Neural-network predictions for possibly hypothetical materials (not first-principles results)

Calculations on Ca2ScIn6 [C2/m] with ML-DFT-r2SCAN yield a ρλ of 19.5 ×10⁻¹⁶ Ω m².
With ML-DFT-r2SCAN, we obtain for CeIrZn2 [Cmcm] a ρλ of 17.3 ×10⁻¹⁶ Ω m².
With ML-DFT-r2SCAN, we obtain for Hf2Zr2Sc3C5 [P-6m2] a ρλ of 31.7 ×10⁻¹⁶ Ω m².
Calculations on Cu3Pt7 [C2/m] with ML-DFT-r2SCAN yield a ρλ of 10.7 ×10⁻¹⁶ Ω m².